These calculated values have been blurred a little, so none is exact

| Compound | Symmetry | System | Functional | Remark | Result |
|---|---|---|---|---|---|
| ordered Hf₀.₅Zr₀.₅O₂ | Pc, #7 | substitutional Ti impurity at the Hf site adjacent to a substitutional Sc impurity at the Hf site (Ti_Hf–Sc_Hf), ordered alloy | approximate HSE06 hybrid DFT | - | binding energy (positive if they attract) (Sc_Hf(-1) + Ti_Hf(-2) → Sc_Hf–Ti_Hf(-3)) -0.1 eV |
| beta-silicon carbide | - | H at an interstitial site adjacent to a Si vacancy defect (Hᵢ–Vac_Si) | approximate HSE06 hybrid DFT | v_Si–H_i(+1) can rearrange into a lower defect; v_Si–H_i can rearrange into a lower defect | transition level below conduction band (+1/0) 2.3 eV |
| wurtzite GaN | P63mc | interstitial H next to interstitial H | approximate HSE06 hybrid DFT | - | binding energy (positive if they attract) (H_i(+1) + H_i(+1) → H_i–H_i(+2)) -0.5 eV |
| alpha-quartz germanium oxide | - | substitutional Y impurity at the Ge site adjacent to a substitutional N impurity at the O site (Y_Ge–N_O) | approximate HSE06 hybrid DFT | N_O–Y_Ge(+3) can rearrange into a lower defect; N_O–Y_Ge(+3) may not be converged; N_O–Y_Ge can rearrange into a lower defect; a lower state of N_O–Y_Ge(+3) may be missing; the host may rearrange around N_O(+2); Y_Ge can rearrange into a lower defect; the host may rearrange around Y_Ge(+1) | binding energy (positive if they attract) (N_O(+2) + Y_Ge(+1) → N_O–Y_Ge(+3)) 2.09 eV |
| Si2N2O | Cmc21 | O on N's site next to a vacancy of Si | approximate HSE06 hybrid DFT | O_N–v_Si can rearrange into a lower defect; v_Si can rearrange into a lower defect | binding energy (positive if they attract) (O_N(+1) + v_Si(-1) → O_N–v_Si(0)) 3.3 eV |
| monoclinic ZrO2 | P21/c | C on O's site next to interstitial H | approximate HSE06 hybrid DFT | - | binding energy (positive if they attract) (C_O(+2) + H_i(+1) → C_O–H_i(+3)) 1.18 eV |
| carbon | Fd-3m, #227 | H at an interstitial site adjacent to H at an interstitial site (Hᵢ–Hᵢ) | approximate HSE06 hybrid DFT | at or just beyond a band edge in HSE06 | transition level above valence band (+2/0) -0.21 eV |
| titania | I4₁/amd, #141 | Pdᵢ diffusion, anatase, charge state +2 | approximate HSE06 hybrid DFT | - | migration barrier (in all three dimensions) 1.56 eV |